monoclinic GaPr2As3 [C2/m] by ML-r2SCAN+rVV10 (remark: 4f levels left out) → predicted Eg 0.00 eV
monoclinic Sr7Bi8S19 [C2/c] by ML-r2SCAN+rVV10 → predicted Eg 1.46 eV